Ca7RuO7 [P4/nmm]
functional: ML-r²SCAN
magnetisation: 0.006 T

Sr2YGeGa [P4/mmm]
functional: ML-r2SCAN+rVV10
lowest plasma frequency: 1.13 eV

Nb2GaFe2Sb4O12 [Imm2]
functional: ML-r2SCAN+rVV10
Young's modulus: 98 GPa

Na3MgFeCl7 [P1]
functional: ML-r2SCAN+rVV10
vibrational free energy (100 K): 25.4 meV/atom